Machine-learning estimates, not calculations

Within surrogate r²SCAN+rVV10, a film of LaBi (100) on TaRu (111) is found to have a work per unit area to separate the interface into two free surfaces of 2.33 J/m^2.

Cmcm VB(001) on I-4 Zr3Te(101) was studied in surrogate r²SCAN+rVV10, where its work per unit area to separate the interface into two free surfaces equals 3.76 J/m^2.